According to ML-r²SCAN, Mo4In2SiN (P-3m1) has a first (lowest) plasmon energy of 18.0 eV.